Surrogate-model predictions

Calculations on interstitial tantalum diffusion in GaSb in F-43m (zinc-blende, charge state +2) with ML-estimated r2SCAN yield a migration barrier of 1.61 eV.

With estimated HSE06, we obtain for the iron–chromium complex (Fe_Al–Crᵢ) in 2H-AlN an association energy (> 0 is attractive) for Fermi energy at mid-gap of 0.96 eV.

With surrogate HSE06, we obtain for Ni on C's site next to Ni on C's site in 4H-SiC in P63mc (remark: shallow levels aren't counted) a double acceptor level (2-/-) below Ec of 0.73 eV.

With surrogate r2SCAN, we obtain for interstitial palladium diffusion in O₂Ti in I4₁/amd (anatase, charge state +3) a migration barrier of 1.18 eV.

With ML-predicted HSE06, we obtain for the tin–yttrium complex (Sn_Ge–Y_Ge) in hexagonal GeO₂ an association energy (> 0 is attractive) for Sn_Ge⁰ + Y_Ge⁰ → (Sn_Ge–Y_Ge)⁰ of 0.2 eV.

Calculations on the fluorine–carbon complex (F_Se–Cᵢ) in cubic SeZn with surrogate HSE06 yield an association energy (> 0 is attractive) for F_Se⁺ + Cᵢ⁻ → (F_Se–Cᵢ)⁰ of 1.75 eV.

With ML-HSE06, we obtain for Ba on Hf's site next to La on Hf's site in monoclinic HfO2 in P21/c an association energy (> 0 is attractive) for Fermi energy at the conduction band edge of -0.08 eV.

With ML-predicted r2SCAN, we obtain for H migration by the interstitial mechanism in BAs in F-43m (zinc-blende, charge -1) a migration barrier of 1.26 eV.

With ML-HSE06, we obtain for V_Zn-mediated Sb_Zn diffusion in TeZn in F-43m (zinc-blende, charge state -1) a migration barrier of 1.52 eV.

With ML-estimated HSE06, we obtain for the antimony–vacancy complex (Sb_Al–V_O) in α-Al₂O₃ in R-3c (remark: shallow levels aren't counted) a triple acceptor level (3-/2-) below Ec of 0.33 eV.

With ML-estimated HSE06, we obtain for the palladium–antimony complex (Pd_Si–Sb_Si) in diamond cubic Si in Fd-3m an association energy (> 0 is attractive) for neutral pair from neutral constituents of 0.85 eV.

Calculations on V_In-mediated K_In diffusion in In₂O₃ in Ia-3 (bixbyite, charge state -5) with estimated r2SCAN yield a migration barrier of 2.26 eV.

Calculations on the gallium–germanium complex (Ga_P–Ge_Ga) in 3C-GaP with surrogate HSE06 (remark: shallow levels aren't counted) yield a donor level (0/+) above Ev of 0.47 eV.

With surrogate HSE06, we obtain for the aluminum–molybdenum complex (Al_Ga–Mo_Ga) in β-Ga₂O₃ in C2/m an association energy (> 0 is attractive) for Fermi level at the host's own trapped hole's level of -0.08 eV.

With ML-predicted HSE06, we obtain for Lu on Ga's site next to W on Ga's site in InGaZnO4 in P2/m (an ordered alloy) (remark: shallow levels aren't counted) a double donor level (+/2+) above Ev of 2.57 eV.

Calculations on In on Si's site next to a vacancy of Si in beta-Si3N4 in P63/m with estimated HSE06 yield an association energy (> 0 is attractive) for In_Si⁰ + V_Si⁰ → (In_Si–V_Si)⁰ of 1.59 eV.